Estimated by a model fitted to DFT

MgAl₂C₂ (0001) (P-3m1)/CsS (010) (Immm) stack; ML-estimated r2SCAN+rVV10; interface separation energy 0.5 J m⁻²
Hf₂Ge (112) (I4/mcm)/GaN (10-10) (P6₃mc) stack; ML-estimated r2SCAN+rVV10 (remark: this method failed a lab check: work of separation); interface separation energy 3.2 J m⁻²
LuS (100) (Fm-3m)/AgCu₂PS₄ (010) (Pmn2₁) stack; ML-estimated r2SCAN+rVV10 (remark: this method failed a lab check: work of separation); interface separation energy 1.2 J m⁻²
I4/mmm HfH2(101) on P42/mnm ZnF2(101); ML-estimated r2SCAN+rVV10 (remark: this method failed a lab check: work of separation); interface separation energy 1.6 J m⁻²
Pd₄Se (001) (P-42₁c)/AlAs (110) (F-43m) stack; ML-estimated r2SCAN+rVV10 (remark: this method failed a lab check: work of separation); interface separation energy 2.6 J m⁻²
PdCoO₂ (01-12) (R-3m)/GeSe (100) (Pnma) stack; ML-estimated r2SCAN+rVV10 (remark: this method failed a lab check: work of separation); interface separation energy 0.9 J m⁻²
TiB₂ (0001) (P6/mmm)/Cs₂S₃ (110) (Cmc2₁) stack; ML-estimated r2SCAN+rVV10 (remark: this method failed a lab check: work of separation); interface separation energy 1.7 J m⁻²
YIr₂ (111) (Fd-3m)/GaSe (0001) (P-6m2) stack; ML-estimated r2SCAN+rVV10 (remark: this method failed a lab check: work of separation); interface separation energy 1.5 J m⁻²
MoP (0001) (P-6m2)/NdGa₂ (10-11) (P6/mmm) stack; ML-estimated r2SCAN+rVV10; interface separation energy 3.5 J m⁻²
ZrSi₂ (010) (Cmcm)/BaSnO₃ (100) (Pm-3m) stack; ML-estimated r2SCAN+rVV10 (remark: this method failed a lab check: work of separation); interface separation energy 2.7 J m⁻²
Cu(001) on TiO2(110) (brookite structure); ML-estimated r2SCAN+rVV10 (remark: this method failed a lab check: a work of adhesion's change between two substrates); work of interfacial separation per unit area 0.9 J m⁻²
Ni₃Sn₄ (001) (C2/m)/Co₂MnSn (111) (Fm-3m) stack; ML-estimated r2SCAN+rVV10; interface separation energy 3.4 J m⁻²
Pb (001)/YB₆ (111); ML-estimated r2SCAN+rVV10 (remark: this method has passed no lab check, and failed one on pairs that react); work of interfacial separation per unit area 0.7 J m⁻²
C2/m TiO(20-1) on Fm-3m LaBi(100); ML-estimated r2SCAN+rVV10; interface separation energy 1.1 J m⁻²
Zr₂Si (001) (I4/mcm)/V₃B₄ (001) (Immm) stack; ML-estimated r2SCAN+rVV10; interface separation energy 5.3 J m⁻²
I4/mmm VNi3(112) on Fddd TiGe2(010); ML-estimated r2SCAN+rVV10; interface separation energy 3.5 J m⁻²